Neural-network predictions for known or invented materials (not calculations)

Within ML-r2SCAN+rVV10, C6H6ClN5 [P21] is found to have a mh of 7.9 m_0. Hf3Sn2Te8 [C2/m] was studied in ML-DFT (r2SCAN), where its mh equals 0.36 m_0. Within ML-DFT (r2SCAN), KVO3 [Fd-3m] is found to have a mh of 2.75 m_0. C4H12O6P2 [P-1] was studied in ML-r2SCAN+rVV10, where its mh equals 7.1 m_0. Within ML-r2SCAN+rVV10, P7H7IN2O2 [P21/c] is found to have a mh of 3.3 m_0. Mg2OSe [P4/nmm] was studied in ML-r2SCAN+rVV10, where its mh equals 0.90 m_0. Zn5BeSe4F4 [Cmm2] was studied in an ML model of a calculation of effective masses (r2SCAN on HSE06's structure, without spin-orbit coupling), where its ⟨mh*⟩ equals 0.81 m_0. HfZrCu4F16 [Fddd] was studied in ML-DFT (r2SCAN), where its mh equals 18.1 m_0. KBa4Sb3O [R3m] was studied in ML-DFT (r2SCAN), where its mh equals 1.25 m_0. Ba7CaIr2O12 [R32] was studied in ML-DFT (r2SCAN), where its mh equals 3.4 m_0. Within ML-DFT (r2SCAN), La2CuSbS5 [Ima2] is found to have a mh of 2.17 m_0. Within ML-DFT (r2SCAN), Y(NO3)3 [R3] is found to have a mh of 19.1 m_0. AgZnGaSe3 [Cm] was studied in ML-r2SCAN+rVV10, where its mh equals 0.59 m_0. CuCo4GaSe8 [F-43m] was studied in ML-DFT (r2SCAN), where its mh equals 2.67 m_0. K2WBr4F2 [C2/m] was studied in ML-r2SCAN+U+rVV10, where its mh equals 5.3 m_0. Within ML-r2SCAN+rVV10, Sr2CaSb2 [Ibam] is found to have a mh of 0.49 m_0.